Cr4Sn4O13 (space group P-1) by ML-r2SCAN+U shifted to the HSE06 gap => predicted absorption edge offset above Eg 0.23 eV
Cs2K4LaTmO6 (space group Pbca) by ML-r2SCAN => Frohlich coupling strength for holes 9